# Output of a DFT surrogate for real and hypothetical materials

ML-r2SCAN+rVV10 with HSE06 band edges predicts that the As(0001)/1L BiOBr junction (remark: this method failed a lab check) has a ΦBn of -0.14 eV. ML-r2SCAN+rVV10 with HSE06 band edges predicts that the Ru(101̄0)/1L α-In₂Se₃ (octahedral In down) junction (remark: this method failed a lab check) has a ΦBn of -0.04 eV. ML-r2SCAN+rVV10 with HSE06 band edges gives monolayer ZrS3 on TiN(100) (remark: this method failed a lab check) a ΦBn of 0.15 eV. ML-r2SCAN+rVV10 with HSE06 band edges predicts that the HfSiS/1L GaSe junction (remark: this method failed a lab check) has a ΦBn of 1.40 eV. ML-r2SCAN+rVV10 with HSE06 band edges predicts that the As(011̄2)/1L GaTe junction (remark: this method failed a lab check) has a ΦBn of 0.82 eV. ML-r2SCAN+rVV10 with HSE06 band edges predicts that the AuAl₂(111)/1L SnS junction (remark: this method failed a lab check) has a ΦBn of 0.85 eV. ML-r2SCAN+rVV10 with HSE06 band edges gives monolayer MoSi2N4 on RuO2(110) (remark: this method failed a lab check) a ΦBn of 1.49 eV. ML-r2SCAN+rVV10 with HSE06 band edges predicts that the Ti(0001)/1L GaS junction (remark: this method failed a lab check) has a ΦBn of 1.71 eV. ML-r2SCAN+rVV10 with HSE06 band edges gives monolayer WS2 on ZrSiSe (remark: this method failed a lab check) a ΦBn of 1.16 eV. ML-r2SCAN+rVV10 with HSE06 band edges gives the Ir(110)/1L WS₂ junction (remark: this method failed a lab check) a ΦBn of 0.94 eV. ML-r2SCAN+rVV10 with HSE06 band edges predicts that monolayer PbI2 on Ti2CCl2 (remark: this method failed a lab check) has a ΦBn of 0.56 eV. ML-r2SCAN+rVV10 with HSE06 band edges predicts that the W(110)/1L ZrSe₂ junction (remark: this method failed a lab check) has a ΦBn of 0.37 eV.